Neural-network predictions for real and hypothetical materials (not first-principles results)

Formula & Space group & Method & Frohlich coupling strength for holes \\
\hline
Si9Ge3As4N4 & P21212 & ML-r2SCAN & 0.187 \\
Y₃Sc₃GaBO₁₂ & Cc & ML-r2SCAN & 6.7 \\
B4SbAs3 & P-43m & ML-r2SCAN+rVV10 and r2SCAN & 0.0100 \\
Mg6HfO8 & Fm-3m & ML-r2SCAN & 6.0 \\
Dy₃AsO₃ & C2/m & ML-r2SCAN & 1.71 \\
Ac₂HPO₂ & Cc & ML-r2SCAN & 2.48 \\
ordered Sr₀.₅Ca₀.₅S & R-3m & ML-r2SCAN+rVV10 and r2SCAN & 2.01 \\
Ba₂LaAg₅S₆ & C2/m & ML-r2SCAN & 2.03 \\
BiScS₃ & P2₁/m & ML-r2SCAN+rVV10 and r2SCAN & 1.45 \\
Mg₂CdSeTe₂ & Cmc2₁ & ML-r2SCAN & 1.41 \\
Ba₄SiGeSe₄S₄ & P2₁/m & ML-r2SCAN+rVV10 and r2SCAN & 3.09 \\
Dy3Si2SbTe3O4 & Pna21 & ML-r2SCAN & 1.30 \\
ScZn₂RhN₂O₂ & C2/c & ML-r2SCAN & 1.34 \\
Ba₂YGaTe₅ & Cmc2₁ & ML-r2SCAN+rVV10 and r2SCAN & 1.42 \\
CaB₂H₈ & C2 & ML-r2SCAN & 4.7 \\
Zn₄Sc₂O₇ & P6₃/mmc & ML-r2SCAN & 3.7 \\
LiYS₂ & R-3m & ML-r2SCAN & 2.62 \\
AgIn₃As₂Te₂ & P-4m2 & ML-r2SCAN & 0.229 \\
BaMnSe₂ & P4/mbm & ML-r2SCAN+rVV10 and r2SCAN & 2.53 \\
AuTaO₄ & Pnna & ML-r2SCAN & 3.10 \\
Er₃RhGeS₇ & P6₃ & ML-r2SCAN & 1.66 \\
NaAs₄N₇ & C2/c & ML-r2SCAN & 2.80 \\
Sr3Be2Si2Sb2O14 & Cm & ML-r2SCAN & 8.7 \\
SrLaPTe & R3m & ML-r2SCAN+rVV10 and r2SCAN & 1.18 \\
Si₄Sn₂Ge₃P₃ & P1 & ML-r2SCAN & 0.094 \\
ZnCdGe2As4 & I-4 & ML-r2SCAN & 0.087 \\
Al₄CdB₄Te₇O₆ & Pmn2₁ & ML-r2SCAN & 1.11 \\
BaAu₂SnS₄ & Pban & ML-r2SCAN & 1.59 \\
Er₃CuGeS₇ & P6₃ & ML-r2SCAN & 1.58 \\
Sr5Au2O8 & I4/mmm & ML-r2SCAN & 3.9 \\
RbSm2Ag3Se5 & I4/m & ML-r2SCAN+rVV10 and r2SCAN & 1.51 \\
Tl₃Sc₅O₁₂ & P6₃/mcm & ML-r2SCAN & 3.9 \\